Surrogate-model predictions

* ZrO2, Co_int(+2), tetragonal: ML-predicted r2SCAN activation energy for migration 2.17 eV